ML estimates (not simulated directly)

YScAs2 (R-3m) by ML-DFT-r2SCAN => plasma frequency along the direction where it is lowest 2.26 eV
CeZrSi (I4/mmm) by ML-DFT-r2SCAN => plasma frequency along the direction where it is lowest 1.87 eV
CoIr$_{8}$Mo$_{3}$Ta$_{12}$ (Cmmm) by ML-DFT-r2SCAN => plasma frequency along the direction where it is lowest 2.96 eV
AlB$_{4}$Hf$_{2}$ScW$_{2}$ (Immm) by ML-DFT-r2SCAN => plasma frequency along the direction where it is lowest 2.52 eV
Mg$_{2}$MoPt$_{9}$ (P4/mmm) by ML-DFT-r2SCAN => plasma frequency along the direction where it is lowest 2.65 eV
Cs2NbAt2Br4 (I4/mmm) by ML-r2SCAN+rVV10 => plasma frequency along the direction where it is lowest 0.85 eV
Al$_{4}$C$_{3}$Sc$_{2}$Si$_{3}$ (C2/c) by ML-DFT-r2SCAN => plasma frequency along the direction where it is lowest 1.17 eV
Ac10Y6NiSe20 (I4mm) by ML-r2SCAN+rVV10 => plasma frequency along the direction where it is lowest 0.70 eV
GaGeLaMg$_{2}$ (I4mm) by ML-DFT-r2SCAN => plasma frequency along the direction where it is lowest 3.23 eV
CaAg3Al2 (P6/mmm) by ML-DFT-r2SCAN => plasma frequency along the direction where it is lowest 4.96 eV
BeAlB (P-4m2) by ML-DFT-r2SCAN => plasma frequency along the direction where it is lowest 3.31 eV
AlY$_{2}$Zn$_{2}$ (Cmmm) by ML-DFT-r2SCAN => plasma frequency along the direction where it is lowest 3.70 eV
Sr3Sc3Pd4 (Amm2) by ML-DFT-r2SCAN => plasma frequency along the direction where it is lowest 1.87 eV
MoNi$_{2}$Rh (Amm2) by ML-DFT-r2SCAN => plasma frequency along the direction where it is lowest 2.85 eV
Ga$_{2}$Ge$_{2}$InRhSc$_{3}$ (Amm2) by ML-DFT-r2SCAN => plasma frequency along the direction where it is lowest 2.51 eV
Sr2PdCu7 (P-4m2) by ML-DFT-r2SCAN => plasma frequency along the direction where it is lowest 3.95 eV
AlAu$_{3}$Ga$_{4}$Sr$_{2}$ (P-4m2) by ML-DFT-r2SCAN => plasma frequency along the direction where it is lowest 4.02 eV
Mn7V8ZnFe8 (P3m1) by ML-DFT-r2SCAN => plasma frequency along the direction where it is lowest 2.19 eV
Y6InP4Ru2S4 (P4/mmm) by ML-DFT-r2SCAN => plasma frequency along the direction where it is lowest 0.67 eV
Ca$_{9}$Ga$_{4}$ (I4/m) by ML-DFT-r2SCAN => plasma frequency along the direction where it is lowest 1.70 eV
Rh4Au8Si (Pmm2) by ML-DFT-r2SCAN => plasma frequency along the direction where it is lowest 3.19 eV
GaGe (P2$_{1}$/m) by ML-DFT-r2SCAN => plasma frequency along the direction where it is lowest 1.83 eV
Ir$_{4}$Mg$_{3}$Pd$_{4}$ (P4/mmm) by ML-DFT-r2SCAN => plasma frequency along the direction where it is lowest 3.18 eV
BaRh$_{2}$SrZn$_{4}$ (Cmcm) by ML-DFT-r2SCAN => plasma frequency along the direction where it is lowest 2.46 eV